tetragonal Cs2MgOCl5 (I4mm); ML-r2SCAN+U shifted to the HSE06 gap; refractive index at 589 nm (across c) 1.71